Estimates, from a fitted model

Table. ML-estimated refractive index n.
K0.92Na0.08F 1.36
Pb0.4Ca0.255Ba0.045Sr0.3MoO4 2.08
BiSCl0.25I0.75 3.24
SrClBr 1.77
CoTeS3 (Pnma, orthorhombic) 3.77
Ga0.3Al0.7P 2.86
Zn0.97Mg0.014Fe0.01Ca0.0054Ba0.0006CO3 1.79
LiLu0.99Ho0.01F4 1.47